Machine-learning estimates, not calculations

Pnma MoO3(100) on Fd-3m MgIn2S4(100) was studied in ML-predicted r2SCAN+rVV10, where its work of separation equals 0.17 J/m2.

Within ML-predicted r2SCAN+rVV10, L12 ThRh3(100) on top of cubic ScAl3(111) is found to have a work of separation of 4.91 J/m2.